Formula  Symmetry  Theory  mh [m0]
Fe6BaAs4O20  Pm  ML-r2SCAN+U  6.5